Estimated by a model fitted to DFT

Compound  Theory  Ideal work of separation [J m⁻²]
I4/mmm Pt2Si(112) on P-62m Pd2Si(10-10)  surrogate r²SCAN+rVV10  3
TiS$_{2}$(0001) on top of SiO$_{2}$(110) (I-42d)  surrogate r²SCAN+rVV10  0.3